Estimates, from a fitted model

# ML-estimated nanoindentation hardness [gigapascals]; ML-estimated point of fusion [kelvins]
EuGdAgS3: 1.8 1549
Pr0.8La0.2Zn5: 4.4 1245
Ti0.9V0.1Si: 14 2063
Ag0.86Sn0.14: 2.3 981
Mn5Si: 7.6 1466
Zr2TeC: 5.9 2569
BaLuCuS3: 3.0 1625
SrDyKS3: 1.9 1833
SrDy0.95Er0.05TlS3: 2.0 1566
CrSi4: 11 1473
Tl2Sn(GeS3)2: 0.76 832
Hg2MoB4: 7.3 1483
Ti0.8V0.2C: 33 3030
Ca3Ge5: 3.8 1214
MnCrGe2: 4.4 1204
CTi0.5Zr0.5: 26 3349